Estimated by a model fitted to DFT

Within ML-estimated r2SCAN+rVV10, Pm-3m YB6(111) on R-3 La4Ti3O12(0001) (remark: this method failed a lab check: work of separation) is found to have a work of separation per unit area of 1.45 J/m2.
γ-Ni(110)/tetragonal BiOCl(001) was studied in ML-estimated r2SCAN+rVV10 (remark: this method failed a lab check: work of separation), where its work of separation per unit area equals 0.88 J/m2.
Fm-3m Cu(100) on I4/mmm Ba4As2O(001) was studied in ML-estimated r2SCAN+rVV10 (remark: this method failed a lab check: work of separation), where its work of separation per unit area equals 1.17 J/m2.
Within ML-estimated r2SCAN+rVV10, tetragonal TiGa3(112)/cubic LaNi2(110) is found to have a work of separation per unit area of 2.76 J/m2.
Within ML-estimated r2SCAN+rVV10, cubic YB12(100)/cubic SrN2O6(100) (remark: this method failed a lab check: work of separation) is found to have a work of separation per unit area of 1.63 J/m2.
cubic FeCo(110)/cubic Laves phase NdMg2(100) was studied in ML-estimated r2SCAN+rVV10, where its work of separation per unit area equals 2.89 J/m2.
Cmcm ZrSi2(010) on C2/m NbTe2(10-1) was studied in ML-estimated r2SCAN+rVV10, where its work of separation per unit area equals 1.51 J/m2.
Within ML-estimated r2SCAN+rVV10, rhombohedral LiPb(11-20)/anti-ThCr2Si2-type La2BiO2(101) is found to have a work of separation per unit area of 1 J/m2.
Within ML-estimated r2SCAN+rVV10, rhombohedral PtTe(0001)/orthorhombic RuSb2(101) (remark: this method failed a lab check: work of separation) is found to have a work of separation per unit area of 1.09 J/m2.
Within ML-estimated r2SCAN+rVV10, I4/mcm Ta2Si(211) on Fm-3m CsH(100) (remark: this method failed a lab check: work of separation) is found to have a work of separation per unit area of 0.95 J/m2.
CrB-type NiB(111)/Fe2P-type Pd2Si(0001) was studied in ML-estimated r2SCAN+rVV10, where its work of separation per unit area equals 2.79 J/m2.
Within ML-estimated r2SCAN+rVV10, MAX-phase Ti2GaN(10-10)/tetragonal Ba2PbO4(110) (remark: this method failed a lab check: work of separation) is found to have a work of separation per unit area of 2.27 J/m2.
Pnma FeB(001) on P63/mmc Ti(10-10) was studied in ML-estimated r2SCAN+rVV10, where its work of separation per unit area equals 4.5 J/m2.
CuPd(110) on Ni2B(101) (CuAl2 structure) was studied in ML-estimated r2SCAN+rVV10 (remark: this method has passed no lab check, and failed one on pairs that react), where its interface separation energy equals 3.84 J/m2.
I4/mcm TlInTe2(110) on I-42d CdSiAs2(110) was studied in ML-estimated r2SCAN+rVV10, where its work of separation per unit area equals 0.95 J/m2.
Within ML-estimated r2SCAN+rVV10, hexagonal Re(0001)/CaCu5-type ThIr5(0001) is found to have a work of separation per unit area of 5.93 J/m2.